Output of a DFT surrogate for known or invented materials (not calculations):

amorphous (SiO2)0.55(CaO)0.45 was studied in ML-DFT (r2SCAN) (remark: a learned potential made the glass), where its ε(0) equals 8.
Within ML-DFT (r2SCAN), amorphous Si38Ba29S20Se13 (remark: a learned potential made the glass) is found to have an ε(0) of 14.
amorphous Si78Co14Al8 oxide was studied in ML-DFT (r2SCAN) (remark: a learned potential made the glass), where its ε(0) equals 4.5.
Within ML-DFT (r2SCAN), amorphous Si61O23H16 at 2.178 g/cm³ (remark: a learned potential made the glass) is found to have an ε(0) of 10.
Within ML-DFT (r2SCAN), amorphous Hf76Fe14Sc10 oxide (remark: a learned potential made the glass) is found to have an ε(0) of 19.
amorphous Hf67Sc25Al8 oxide was studied in ML-DFT (r2SCAN) (remark: a learned potential made the glass), where its ε(0) equals 19.
amorphous Si70Mg30 oxynitride with 64% N was studied in ML-DFT (r2SCAN) (remark: a learned potential made the glass), where its ε(0) equals 9.
Within ML-DFT (r2SCAN), amorphous (La2O3)0.351(SnO2)0.392(ZnO)0.257 (remark: a learned potential made the glass) is found to have an ε(0) of 20.
amorphous Si55C40N5 at 2.467 g/cm³ was studied in ML-DFT (r2SCAN) (remark: a learned potential made the glass), where its ε(0) equals 13.
Within ML-DFT (r2SCAN), amorphous (SiO2)0.925(B2O3)0.043(In2O3)0.032 (remark: a learned potential made the glass) is found to have an ε(0) of 4.2.
amorphous Ge29Te37S34 was studied in ML-DFT (r2SCAN) (remark: a learned potential made the glass), where its ε(0) equals 14.
amorphous (HfO2)0.579(Al2O3)0.17(SiO2)0.164(B2O3)0.088 was studied in ML-DFT (r2SCAN) (remark: a learned potential made the glass), where its ε(0) equals 12.
amorphous Si47Sr40Nb13 oxynitride with 60% N was studied in ML-DFT (r2SCAN) (remark: a learned potential made the glass), where its ε(0) equals 13.
Within ML-DFT (r2SCAN), amorphous (ZnO)0.659(In2O3)0.129(GeO2)0.165(Ga2O3)0.047 (remark: a learned potential made the glass) is found to have an ε(0) of 13.
amorphous Si66Se15S19 (at.%) was studied in ML-DFT (r2SCAN) (remark: a learned potential made the glass), where its ε(0) equals 10.
Within ML-DFT (r2SCAN), amorphous Hf0.87Lu0.13O0.89N0.7 (remark: a learned potential made the glass) is found to have an ε(0) of 24.
amorphous Si83B17 oxynitride with 73% N was studied in ML-DFT (r2SCAN) (remark: a learned potential made the glass), where its ε(0) equals 7.0.
Within ML-DFT (r2SCAN), amorphous (HfO2)0.86(SrO)0.14 (remark: a learned potential made the glass) is found to have an ε(0) of 18.
amorphous (ZrO2)0.61(TiO2)0.25(HfO2)0.14 was studied in ML-DFT (r2SCAN) (remark: a learned potential made the glass), where its ε(0) equals 24.
Within ML-DFT (r2SCAN), amorphous Ge19As5Se76 (remark: a learned potential made the glass) is found to have an ε(0) of 8.
Within ML-DFT (r2SCAN), amorphous (B2O3)0.322(Al2O3)0.19(SrO)0.347(La2O3)0.14 (remark: a learned potential made the glass) is found to have an ε(0) of 10.
Within ML-DFT (r2SCAN), amorphous Ge5Sb34Te61 (at.%) (remark: a learned potential made the glass) is found to have an ε(0) of 42.
Within ML-DFT (r2SCAN), amorphous In61Al20Ga19 oxide (remark: a learned potential made the glass) is found to have an ε(0) of 14.
Within ML-DFT (r2SCAN), amorphous Hf39Lu37Ta24 oxide (remark: a learned potential made the glass) is found to have an ε(0) of 18.
Within ML-DFT (r2SCAN), amorphous Al74Ba23B3 oxynitride with 49% N (remark: a learned potential made the glass) is found to have an ε(0) of 11.
glassy Al0.51Si0.24Sr0.25O1.5 was studied in ML-DFT (r2SCAN) (remark: a learned potential made the glass), where its ε(0) equals 8.
Within ML-DFT (r2SCAN), amorphous As50Sb15Se35 (remark: a learned potential made the glass) is found to have an ε(0) of 18.
amorphous (Nb2O5)0.74(Bi2O3)0.26 was studied in ML-DFT (r2SCAN) (remark: a learned potential made the glass), where its ε(0) equals 27.
glassy Nb0.58Ti0.27Ta0.12Ba0.03O2.32 was studied in ML-DFT (r2SCAN) (remark: a learned potential made the glass), where its ε(0) equals 25.
amorphous (Al2O3)0.3(SiO2)0.329(Y2O3)0.129(HfO2)0.243 was studied in ML-DFT (r2SCAN) (remark: a learned potential made the glass), where its ε(0) equals 11.
Within ML-DFT (r2SCAN), amorphous Si73La22Hf5 oxide (remark: a learned potential made the glass) is found to have an ε(0) of 8.
amorphous Mg10Sb13Te23Se54 (at.%) was studied in ML-DFT (r2SCAN) (remark: a learned potential made the glass), where its ε(0) equals 23.